What's the ML-estimated band-gap energy of PbTmIO$_{2}$? It's 3.0 eV.

What's the ML-estimated band-gap energy of CuIn$_{2}$LiS$_{4}$? It's 1.9 eV.

What's the ML-estimated melting point of AuZr? It's 1972 K.

What's the ML-estimated static dielectric constant of LaSrPO$_{5}$? It's 14.1.

What's the ML-estimated volume per atom of CoCdP$_{2}$O$_{7}$? It's 11.87 Å³/atom.

What's the ML-estimated incompressibility of Yb$_{5}$P$_{2}$As$_{4}$? It's 96 gigapascals.

What's the ML-estimated band-gap energy of ScPt$_{0.25}$Pd$_{0.75}$Sb? It's 0.77 eV.

What's the ML-estimated elastic modulus of BaTi$_{0.6}$Mn$_{0.4}$O$_{3}$? It's 196 GPa.

What's the ML-estimated static dielectric constant of Gd$_{2}$S$_{4}$O$_{11}$? It's 7.1.

What's the ML-estimated Debye temperature Θ_D of Ir$_{0.91}$Se$_{1.8}$Te$_{0.2}$? It's 244 K.

What's the ML-estimated longitudinal wave velocity of ErV$_{2}$H$_{4}$ (space group I4/mmm, tetragonal)? It's 5.7 km s⁻¹.

What's the ML-estimated band-gap energy of Sc$_{0.4}$La$_{0.98}$Fe$_{0.6}$O$_{3}$? It's 2.7 eV.

What's the ML-estimated Debye temperature Θ_D of Pt$_{4}$AgYb? It's 248 K.

What's the ML-estimated modulus of rigidity of Mn$_{2}$Si$_{2}$Rh? It's 80 GPa.

What's the ML-estimated band-gap energy of Si3Ir2S9? It's 2.4 eV.

What's the ML-estimated high-frequency relative permittivity of Dy$_{0.85}$Tb$_{0.15}$Cl$_{3}$? It's 3.56.